Approximate values: calculated results with some random noise added.

Note on the Ga-on-Ge substitutional defect in the amorphous Ti0.62(Si,Ge)0.38 overlayer on Si0.5Ge0.5 (contact sample 4, site 6, neighbouring atoms: 7 Ti and 2 Si): E_seg (bulk → site) with approximate HSE06 (VASP, unrelaxed, k points: 2) is -0.25 eV.
The work of separation without relaxation obtained with approximate r²SCAN+rVV10 for Mo(110)/ML phosphorene (remark: the sheet didn't stay whole) is 5.0 J/m2.
In the case of the H-Sn pair (H_i–Sn_In) in monoclinic Ga1 In1 O4 Zn1 (P2/m, chemically ordered alloy), the E_b (Fermi level at the conduction band minimum, > 0 is attractive) from approximate DFT-HSE06 is about -0.65 eV.
When magnesium replacing germanium or silicon at the interface of Si0.5Ge0.5 grown on (001)-oriented germanium (1.55×10¹⁴ cm⁻²) (remark: the alloy is an ordered stand-in) is treated with approximate DFT-r2SCAN, the solute segregation energy ΔE_seg referenced to a bulk-like site in Ge is -0.04 eV.
Within approximate DFT-HSE06, the (0/+) level's depth below the conduction band minimum for C on Al's site next to Zn on Al's site in alpha-Al2O3 (R-3c) comes to 7.48 eV.
At the approximate DFT-HSE06 level, the substitutional impurity energy in the bulk of the germanium, referenced to the principal interfacial site for Bi substituting for Ge or Si at the Ge/Si(110) heterointerface (1.59×10¹⁴ cm⁻²) is about -0.03 eV.
